Surrogate-model predictions.

Ba9Sn4N (barium tin nitride) (#87) by ML-DFT-r2SCAN → estimated band gap 0.00 eV
MgMn6Cd6 intermetallic (#191), neutral vacant Cd site, under cadmium-rich conditions by ML-DFT-r2SCAN → formation energy 1.02 eV
Eu2CuH6 (europium copper hydride) (#225), (111) surface by ML-RPBE → adsorption energy of O by RPBE -0.03 eV
C7H9Cl4Hg2NO (#2) by ML-r2SCAN+rVV10 → estimated band gap 3.22 eV
MgZrN2 (I41/amd), (100) surface, from the bulk band edges by ML-DFT-HSE06 → ionization energy 4.62 eV
NiCrO3(SO4) (P21) by ML-r2SCAN+U → formation energy -1.49 eV/atom
Ca2LaWO6 (calcium lanthanum tungsten oxide) (#14) by ML-DFT-HSE06 → estimated band gap 1.37 eV
PdGa on 4H-SiC(000-1) by ML-DFT-r2SCAN → interface energy 1.78 J/m²
Hf2Cu3Ni2N2O14 (#7) by ML-r2SCAN+U and HSE06 → static dielectric constant 11.3
PbTiO3/PbHfO3 heterojunction on LaAl0.25Sc0.75O3(001) by an ML model of a dielectric-dependent hybrid + SOC (remark: this method failed a lab check) → electron barrier from the first layer into the second 0.69 eV
Ga2GeTe (#122), (110) surface by ML-r2SCAN+rVV10 → ionization energy 4.84 eV
bcc W (110)/CrB-type NiB (010) by ML-r2SCAN+rVV10 (remark: this method failed a lab check) → work of separation 4.36 J/m²
LaS/ZnSe (110) Schottky contact by ML-DFT-r2SCAN → interface energy -0.38 J/m²
SnGeSe2 (Pmc21) by ML-DFT-r2SCAN → shear modulus 17.0 GPa
β′-NbRu (111) on a cubic ZnS (110) substrate, coincidence cell 3 by ML-r2SCAN+rVV10 with HSE06 band edges (remark: this method failed a lab check) → electron barrier 1.21 eV
ordered Cd0.5Zn0.5SiP2 (#82), As atom occupying a Si lattice site, at the chemical potential limit most favorable to the defect by ML-r2SCAN with HSE06 band edges (remark: further charges may be stable) → formation energy with Fermi level in mid gap 1.07 eV
GaAs/In0.1875Al0.8125As0.625P0.375 heterojunction on GaAs(001) by ML-HSE06 + SOC (remark: this method failed a lab check) → hole barrier from the first layer into the second 0.59 eV
P63/mcm Hf5Ge3(0001) on F-43m ZnSe(110) by ML-r2SCAN+rVV10 with HSE06 band edges (remark: this method failed a lab check) → electron barrier 0.46 eV
HfO2 (001) (tetragonal zirconia structure) covered by Tl (0001) by ML-r2SCAN+rVV10 with HSE06 band edges → electron barrier 1.26 eV
LaIrAs3 (I4mm) by ML-DFT-r2SCAN → phonon-limited resistivity at 300 K 40.6 μΩ cm
FeZrF7 (iron zirconium fluoride) (#127), (001) surface, from the bulk band edges by ML-DFT-HSE06 → ionization energy 11.81 eV
ordered DyFe3Te3.5S0.5 (#12) by ML-DFT-PBEsol → phonon-limited resistivity at 300 K 193 μΩ cm
non-crystalline 33.3Ta2O5–44MgO–22.7ZnO (mol%) by ML-r2SCAN with HSE06's shift (remark: a learned potential made the glass; this method failed a lab check) → estimated Tauc gap 4.86 eV
crystalline Ru3HfN4 gate electrode on ZrO2 by ML-DFT-r2SCAN (remark: a learned potential made the glass) → unrelaxed work of separation 2.28 J/m²
P212121 BaSiO3(001) on P63/mmc LiO(11-20) by ML-r2SCAN+rVV10 with HSE06 band edges → valence offset (film less substrate) -0.72 eV
Zn3BeS4 (zinc beryllium sulfide) (#186) by ML-r2SCAN+rVV10 → formation energy -1.01 eV/atom
Sr2UF8 (C2/m), (010) surface, from the bulk band edges by ML-DFT-HSE06 → ionization energy 6.63 eV
Fm-3m Ag(110) on I-42d CdSiAs2(101) by ML-r2SCAN+rVV10 with HSE06 band edges (remark: this method failed a lab check) → electron barrier 0.85 eV
non-crystalline Si21As17Se30Te32 by ML-DFT-r2SCAN (remark: a learned potential made the glass) → static dielectric constant 10.4
non-crystalline Si0.95Ca0.05O0.264N1.124 by ML-r2SCAN+rVV10 (remark: a learned potential made the glass) → Young's modulus 214 GPa
La3Sn intermetallic (#221), (111) surface by ML-DFT-r2SCAN → work function 3.07 eV
Ca3CdO4 (Pm-3m), temperature: 300 by ML-DFT-r2SCAN → mean lattice thermal conductivity with one isotope of each element at 300 K by the Boltzmann equation in r2SCAN 13.0 W/(m K)